Estimates, from a fitted model

Columns: ML-estimated thermal conductivity [W/(m K)]; ML-estimated melting point [K]
SnBaS3 1.02 1300
Lu2Co12Sb7 3.64 1500
AlNbSr2S6 0.90 1400
Sr0.03Eu0.97Cu1.82Sb2 10.9 1200
Ti2Pr2O7 1.76 2000
GdKO8Te2 2.78 1500
AgZrPO 2.39 1700
IrHfSe 7.3 2100
PtIrNa4O6 3.29 1300
Sr0.9Ca0.1F2 4.08 1600
La2S3O12 2.61 1100
NdAg1.75P1.7Te0.3 1.78 1500
Co3Gd6Rb5F29 1.49 1200
TaGd3O7 [Fm-3m] 1.20 2500
Sc0.2Gd1.8Si2O7 2.67 2000
Fe3InTe2 5.4 1100